According to an ML model of a learned potential, amorphous Si77Mg23 oxynitride with 20% N has a volumetric mass density of 2.55 g/cc.
At the ML model of a learned potential level, glassy gallium-aluminum-tellurium-selenium (26 at.% Ga, 11 at.% Al, 43 at.% Te and 20 at.% Se) shows a volumetric mass density of 4.79 g/cc.
According to an ML model of a learned potential, amorphous Se59Y41 oxide has a volumetric mass density of 4.19 g/cc.
According to an ML model of a learned potential, glassy Si$_{15.8}$Ta$_{15.1}$Y$_{5}$O$_{38.4}$N$_{25.6}$ has a volumetric mass density of 5.56 g/cc.
At the ML model of a learned potential level, glassy Si-La-Ti-O (cation ratio Si:La:Ti = 48:44:8) shows a volumetric mass density of 4.36 g/cc.
At the ML model of a learned potential level, amorphous Mn78Si17Ta5 oxide shows a volumetric mass density of 3.65 g/cc.
According to an ML model of a learned potential, glassy Mg-Y-Si-O (cation ratio Mg:Y:Si = 41:34:25) has a volumetric mass density of 3.81 g/cc.
At the ML model of a learned potential level, glassy selenium-sulfur (27 at.% Se and 73 at.% S) shows a volumetric mass density of 2.57 g/cc.